Rough figures, taken from calculations and perturbed at random

According to approximate HSE06, C on O's site next to La on Al's site in alpha-Al2O3 [R-3c] (remark: C_O–La_Al(+4) may not be converged; the host may rearrange around C_O–La_Al(+4); C_O(+4) may not be converged) has a binding energy (positive if they attract) (C_O(+4) + La_Al(0) → C_O–La_Al(+4)) of 2.15 eV.
At the approximate HSE06 level, the B_Ga–F_i complex in hexagonal gallium nitride (remark: B_Ga–F_i can rearrange into a lower defect; F_i can rearrange into a lower defect) shows a binding energy (positive if they attract) (between neutral defects) of 1.74 eV.
According to approximate HSE06, Sn on In's site next to interstitial F in InGaZnO4 [P2/m] (an ordered alloy) (remark: Sn_In–F_i(0) is lower with its parts further apart; Sn_In–F_i can rearrange into a lower defect; F_i can rearrange into a lower defect) has a binding energy (positive if they attract) (Sn_In(+1) + F_i(-1) → Sn_In–F_i(0)) of 0.21 eV.
At the approximate HSE06 level, the Cl_O–Mg_Zn complex in zincite (zinc oxide) shows a binding energy (positive if they attract) (Fermi level at mid-gap) of -0.13 eV.
According to approximate HSE06, the S_N–V_N complex in wurtzite aluminum nitride has a binding energy (positive if they attract) (S_N(+1) + v_N(+1) → S_N–v_N(+2)) of -0.08 eV.
According to approximate HSE06, S on Si's site next to Se on Si's site in diamond cubic Si [Fd-3m] has a binding energy (positive if they attract) (between neutral defects) of 2.27 eV.
At the approximate HSE06 level, the Mg_Si–Ti_Si complex in 4H-silicon carbide shows a binding energy (positive if they attract) (between neutral defects) of 0.56 eV.
According to approximate HSE06, Cl on S's site next to Nb on W's site in 2H-WS2 [P63/mmc] has a binding energy (positive if they attract) (Cl_S(+1) + Nb_W(-1) → Cl_S–Nb_W(0)) of 0.89 eV.
According to approximate HSE06, the Hf_In–Mg_In complex in bixbyite indium oxide [Ia-3] has a binding energy (positive if they attract) (Hf_In(+1) + Mg_In(0) → Hf_In–Mg_In(+1)) of 0.07 eV.
At the approximate HSE06 level, O on As's site next to Sn on Ga's site in zinc-blende GaAs [F-43m] (remark: the host may rearrange around O_As(-1)) shows a binding energy (positive if they attract) (O_As(-1) + Sn_Ga(+1) → O_As–Sn_Ga(0)) of 1.41 eV.
At the approximate HSE06 level, B on Si's site next to C on Si's site in zinc-blende SiGe [F-43m] (an ordered alloy) (remark: B_Si–C_Si(-1) can rearrange into a lower defect; B_Si(-1) can rearrange into a lower defect; C_Si(0) can rearrange into a lower defect) shows a binding energy (positive if they attract) (between neutral defects) of -0.03 eV.
At the approximate HSE06 level, Fe on Ga's site next to Si on Ga's site in β-Ga2O3 [C2/m] shows a binding energy (positive if they attract) (between neutral defects) of 0.6 eV.